Estimates, from a fitted model

# ML-estimated Debye temperature [K]; ML-estimated fusion temperature [K]; ML-estimated average volume per atom [Å^3]; ML-estimated bulk modulus K [GPa]
Hf₀.₇Zr₀.₃Fe₂ | 392 1993 14.5 159
As₂DyPd₂ | 250 1568 17.9 108
Ag₂OSb₂Ti₂ | 206 1253 18.4 82
LiRu6 | 461 1969 13.5 252
CaGdNiO₄ | 431 1810 12.1 137
Fe₀.₅₄Mg₀.₄₆Sb₂O₄ | 301 1144 15.0 56
AlNb₂O | 384 1996 14.0 200
Co₀.₉₉Pb₀.₀₁ (Fm3̄m) | 446 1721 11.3 185
IrB2 | 423 1765 9.1 311
Ta0.79W0.21Se2 | 203 1600 21 49.9
MnGa2Ni | 369 1171 13.1 125
CaPt4Sb12 (Im-3) | 206 1149 25 93
LuPd₅Sb₂ | 193 1490 17.5 128
AsIr₃ | 302 1845 14.4 269
Ag₂Cs₂O₇V₂ | 203 1000 18.5 35.6
Sr₈Ga₃₆.₅₂Si₄Ge₅.₄₈ | 281 863 21 59